Machine-learning estimates, not calculations

Task: estimate the ML-r2SCAN+rVV10 result for SrTiO3(100) on a Ba2PbO4(110) substrate.
Answer: work per unit area to separate the interface into two free surfaces 1.4 J/m2

Q: What does ML-r2SCAN+rVV10 give for YGe3(021) on a Sr(10-10) substrate?
A: The work per unit area to separate the interface into two free surfaces is 1.8 J/m2.

Q: What does ML-r2SCAN+rVV10 give for ZrTe(11-20) on a CoPt(100) substrate?
A: The work per unit area to separate the interface into two free surfaces is 3.3 J/m2.

Q: What does ML-r2SCAN+rVV10 give for P63/mmc InGaO3(11-20) on Fm-3m CsF(100)?
A: The work per unit area to separate the interface into two free surfaces is 0.9 J/m2.

Task: estimate the ML-r2SCAN+rVV10 result for Cmcm YGe3(010) on F-43m InSb(110) (remark: this method failed a lab check: work of separation).
Answer: work per unit area to separate the interface into two free surfaces 1.5 J/m2

Task: estimate the ML-r2SCAN+rVV10 result for Cd(10-11) on a MgPd(110) substrate.
Answer: work per unit area to separate the interface into two free surfaces 1.9 J/m2

Q: What does ML-r2SCAN+rVV10 give for CoF2(100) on a BeSiN2(010) substrate?
A: The work per unit area to separate the interface into two free surfaces is 1.8 J/m2.

Q: What does ML-r2SCAN+rVV10 give for HfSiO4(100) on an ErAuSn(110) substrate?
A: The work per unit area to separate the interface into two free surfaces is 1.5 J/m2.